Estimates, from a fitted model

# ML-estimated index of refraction; ML-estimated zero-frequency dielectric constant; ML-estimated Debye temperature Θ_D [K]; ML-estimated energy gap [electron volts]; ML-estimated volume per atom [Å³ per atom]
Gd2SiPb6O11: 2.3 23.1 230 3.04 17.49
Al$_{2}$Ba$_{3}$H$_{12}$O$_{12}$: 1.6 9.0 370 5.71 10.42
Ca$_{2}$CdF$_{6}$: 1.5 8.3 420 8.41 13.18
V6Ti2Ge3S25: 2.8 13.9 270 0.93 22.3
Ba$_{2}$MnCl$_{6}$ [P2$_{1}$/c]: 1.7 9.5 210 5.25 26.9
SrH$_{2}$N$_{2}$O$_{7}$: 1.6 5.5 310 4.54 11.60
AlO3Rh: 2.6 10.8 640 2.44 9.33
GeO$_{2}$Zn: 2.1 10.8 330 3.13 14.37
Zn(NH3)2I2: 1.8 5.8 180 4.17 16.55
YbAsF$_{8}$: 1.3 5.3 250 5.11 14.47
Ba8CaB6N12: 2.1 14.4 280 3.09 18.31
Zr$_{0.07}$Y$_{0.93}$O$_{1.893}$: 2.3 15.9 510 2.53 13.47
Na$_{3}$In$_{3}$Ti$_{2}$F$_{12}$: 1.6 11.3 260 2.27 15.73
K$_{2}$Cd$_{3}$C$_{8}$N$_{8}$O$_{8}$: 1.7 5.9 250 4.52 14.44
Na$_{3}$MnHfCO$_{7}$: 1.7 10.7 400 3.37 12.18
Ca2.01Lu1.99Bi3: 3.8 21.6 180 0.13 29.6